Compound & Space group & Case & Theory & E$_{mig}$ [eV] \\
\hline
CrLaTeO$_{6}$ & P$\bar{3}$1c, #163 & vacancy-mediated La self-diffusion, ion charge: 3, path: the easiest & ML-r²SCAN+U on a learned potential's paths & 3.2 \\
rock-salt boron nitride & - & vacancy-mediated B self-diffusion, ion charge: 3, path: the easiest & ML-r²SCAN on a learned potential's paths & 2.2 \\
PbCa$_{7}$Se$_{6}$S$_{2}$ & P4/mmm, #123 & vacancy-mediated Se self-diffusion, ion charge: 3, path: the easiest & ML-HSE06 on a learned potential's paths & 1.9 \\
IrCa$_{4}$O$_{6}$ & R$\bar{3}$c, #167 & vacancy-mediated Ca self-diffusion, path: the easiest & ML-r²SCAN on a learned potential's paths & 1.3 \\
Ba$_{3}$BAsS$_{7}$ & Pnma, #62 & vacancy-mediated B self-diffusion, ion charge: 2, path: the easiest & ML-HSE06 on a learned potential's paths & 1.0 \\
C$_{15}$H$_{11}$FO & Cc, #9 & vacancy-mediated H self-diffusion, ion charge: 1, path: the easiest & ML-HSE06 on a learned potential's paths & 0.7 \\
Si$_{2}$Ge$_{2}$Pd$_{16}$SeS & C2/m, #12 & interstitial Se diffusion, path: the easiest & ML-r²SCAN on a learned potential's paths & 0.8 \\
Ta$_{3}$Ge & Pm$\bar{3}$n, #223 & interstitial Ta diffusion, path: the easiest & ML-r²SCAN on a learned potential's paths & 0.2 \\
Ta$_{2}$CuBa$_{3}$O$_{9}$ & P6$_{3}$/mmc, #194 & interstitial Ba diffusion, ion charge: 2, path: the easiest & ML-HSE06 on a learned potential's paths & 0.9 \\
GaScMgS$_{4}$ & Imma, #74 & interstitial Sc diffusion, ion charge: 1, path: the easiest & ML-HSE06 on a learned potential's paths & 1.2 \\
Al$_{4}$CdAs$_{4}$S & I$\bar{4}$, #82 & vacancy-mediated Al self-diffusion, ion charge: 2, path: the easiest & ML-HSE06 on a learned potential's paths & 1.6 \\
Sn4SiTe6 & Cc & Si migration by the interstitial mechanism, charge: 2, path: the easiest & ML-HSE06 on a learned potential's paths & 0.6 \\
IrRu$_{7}$Se$_{16}$ & Immm, #71 & vacancy-mediated Se self-diffusion, path: the easiest & ML-r²SCAN on a learned potential's paths & 1.7 \\
In$_{2}$Te$_{3}$ (diindium tritelluride) & R$\bar{3}$m, #166 & vacancy-mediated In self-diffusion, ion charge: 3, path: the easiest & ML-r²SCAN+rVV10 on a learned potential's paths & 0.8 \\
RuO$_{3}$ (ruthenium trioxide) & P2$_{1}$2$_{1}$2, #18 & interstitial O diffusion, path: the easiest & ML-r²SCAN+rVV10 on a learned potential's paths & 0.7 \\
beta-cobalt & - & vacancy-mediated Co self-diffusion, path: the easiest & ML-r²SCAN on a learned potential's paths & 1.1 \\
ordered LiTe$_{0.5}$S$_{1.5}$ & Cc, #9 & vacancy-mediated Li self-diffusion, ion charge: 1, path: the easiest & ML-HSE06 on a learned potential's paths & 0.4 \\
SrTiO$_{3}$ (strontium titanium oxide) & Pnma, #62 & vacancy-mediated O self-diffusion, ion charge: -2, path: the easiest & ML-r²SCAN on a learned potential's paths & 0.5 \\
Hf2Sc36Al3Sb21C12 & I4/mmm & Sc migration by the vacancy mechanism, path: the easiest & ML-r²SCAN on a learned potential's paths & 1.8 \\
CsAlS2 & I4/mcm & Al migration by the vacancy mechanism, charge: 2, path: the easiest & ML-r²SCAN+rVV10 on a learned potential's paths & 1.1 \\
TiO$_{2}$ (titania) & Fm$\bar{3}$m, #225 & vacancy-mediated O self-diffusion, ion charge: -2, path: the easiest & ML-r²SCAN on a learned potential's paths & 0.7 \\
Ti$_{3}$HfRa$_{4}$O$_{12}$ & Cm, #8 & interstitial Ra diffusion, ion charge: 2, path: the easiest & ML-HSE06 on a learned potential's paths & 0.3 \\
AcGeSbO$_{6}$ & P$\bar{3}$1c, #163 & vacancy-mediated Ac self-diffusion, ion charge: 3, path: the easiest & ML-HSE06 on a learned potential's paths & 2.7 \\
Sr3SiO5 & I4/mcm & Sr migration by the vacancy mechanism, charge: 2, path: the easiest & ML-HSE06 on a learned potential's paths & 1.3 \\